Estimates for ideal, clean interfaces

Within ML-estimated r2SCAN+rVV10, I4/mmm Sm2O2Te(101) on I4/mmm OsAl2(001) is found to have an ideal work of separation of 1.4 J m⁻². Ti5Si4(100) on NaHoS2(0001) was studied in ML-estimated r2SCAN+rVV10 (remark: this method failed a lab check: work of separation), where its ideal work of separation equals 1.1 J m⁻².